Task: estimate the ML-r2SCAN+rVV10 with HSE06 band edges result for Sr2PdO3(001) (Immm) grown on Gd2O3(110) (Ia-3) (remark: 4f levels left out).
Answer: valence band offset (Sr2PdO3 relative to Gd2O3) 1.12 eV

Task: estimate the ML-r2SCAN+rVV10 with HSE06 band edges result for Pmn21 Te2SO7(010) on F-43m GaAs(100), fit 2.
Answer: valence band offset (Te2SO7 relative to GaAs) -4.42 eV

Task: estimate the ML-r2SCAN+rVV10 with HSE06 band edges result for SrTe(100) (Fm-3m) grown on SrF2(110) (Fm-3m).
Answer: valence band offset (SrTe relative to SrF2) 5.73 eV

Q: What does ML-r2SCAN+rVV10 with HSE06 band edges give for CdCN2(11-20) (R-3m) grown on SiO2(10-11) (P3221), coincidence cell 3?
A: The valence band offset (CdCN2 relative to SiO2) is 2.63 eV.

Task: estimate the ML-r2SCAN+rVV10 with HSE06 band edges result for Cu2GeSe3(010) (Cc) grown on CuInS2(110) (I-42d).
Answer: valence band offset (Cu2GeSe3 relative to CuInS2) 0.65 eV

Q: What does ML-r2SCAN+rVV10 with HSE06 band edges give for AlN(11-20) (P63mc) grown on SiC(110) (F-43m)?
A: The valence band offset (AlN relative to SiC) is -1.66 eV.

Q: What does ML-r2SCAN+rVV10 with HSE06 band edges give for P42/mnm MgF2(110) on Pa-3 RuTe2(110)?
A: The valence band offset (MgF2 relative to RuTe2) is -5.80 eV.

Task: estimate the ML-r2SCAN+rVV10 with HSE06 band edges result for CdO(100) (Fm-3m) grown on Ba3TiS5(001) (I4/mcm).
Answer: valence band offset (CdO relative to Ba3TiS5) -1.25 eV

Q: What does ML-r2SCAN+rVV10 with HSE06 band edges give for NaCl(100) (Fm-3m) grown on BeO(11-20) (P63mc), coincidence cell 2?
A: The valence band offset (NaCl relative to BeO) is 0.47 eV.

Q: What does ML-r2SCAN+rVV10 with HSE06 band edges give for R3m BaTiO3(11-20) on R-3m Sr3V2O8(01-12)?
A: The valence band offset (BaTiO3 relative to Sr3V2O8) is 0.50 eV.

Task: estimate the ML-r2SCAN+rVV10 with HSE06 band edges result for SnO2(100) (P42/mnm) grown on Na2Se(110) (Fm-3m), coincidence cell 3.
Answer: valence band offset (SnO2 relative to Na2Se) -1.75 eV

Q: What does ML-r2SCAN+rVV10 with HSE06 band edges give for SrF2(111) (Fm-3m) grown on Si(111) (Fd-3m), coincidence cell 2?
A: The valence band offset (SrF2 relative to Si) is -5.84 eV.

Q: What does ML-r2SCAN+rVV10 with HSE06 band edges give for Xe(100) (Fm-3m) grown on Ca2Sn(001) (Pnma)?
A: The valence band offset (Xe relative to Ca2Sn) is -5.88 eV.

Task: estimate the ML-r2SCAN+rVV10 with HSE06 band edges result for LiH(100) (Fm-3m) grown on Y2Si2O7(010) (C2/m).
Answer: valence band offset (LiH relative to Y2Si2O7) 2.22 eV

Q: What does ML-r2SCAN+rVV10 with HSE06 band edges give for Cu2CdGeSe4(001) (I-42m) grown on TiO2(100) (P42/mnm)?
A: The valence band offset (Cu2CdGeSe4 relative to TiO2) is 2.73 eV.

Task: estimate the ML-r2SCAN+rVV10 with HSE06 band edges result for Bi2OS2(001) (P4/nmm) grown on CuGaSe2(110) (I-42d), coincidence cell 2.
Answer: valence band offset (Bi2OS2 relative to CuGaSe2) -0.60 eV

Task: estimate the ML-r2SCAN+rVV10 with HSE06 band edges result for RuIn3(100) (P42/mnm) grown on C(110) (Fd-3m).
Answer: valence band offset (RuIn3 relative to C) 0.90 eV

Task: estimate the ML-r2SCAN+rVV10 with HSE06 band edges result for InGaZnO4(11-20) (R3m) grown on AgAlTe2(110) (I-42d).
Answer: valence band offset (InGaZnO4 relative to AgAlTe2) -2.38 eV

Task: estimate the ML-r2SCAN+rVV10 with HSE06 band edges result for Ga2O3(100) (C2/m) grown on CaZrO3(001) (Pnma).
Answer: valence band offset (Ga2O3 relative to CaZrO3) -0.17 eV

Task: estimate the ML-r2SCAN+rVV10 with HSE06 band edges result for YScO3(001) (Pnma) grown on AlP(110) (F-43m).
Answer: valence band offset (YScO3 relative to AlP) -1.96 eV

Q: What does ML-r2SCAN+rVV10 with HSE06 band edges give for BaNiO3(11-20) (P63/mmc) grown on ScGaN2(110) (Pmc21) [wurtzite (10-10)], coincidence cell 2?
A: The valence band offset (BaNiO3 relative to ScGaN2) is -1.92 eV.

Task: estimate the ML-r2SCAN+rVV10 with HSE06 band edges result for TiO2(101) (I41/amd) grown on CuInTe2(110) (I-42d).
Answer: valence band offset (TiO2 relative to CuInTe2) -3.22 eV

Task: estimate the ML-r2SCAN+rVV10 with HSE06 band edges result for AgBr(100) (Fm-3m) grown on Cu2O(110) (Pn-3m).
Answer: valence band offset (AgBr relative to Cu2O) -0.60 eV

Task: estimate the ML-r2SCAN+rVV10 with HSE06 band edges result for BaF2(110) (Fm-3m) grown on AlN(10-10) (P63mc).
Answer: valence band offset (BaF2 relative to AlN) -3.97 eV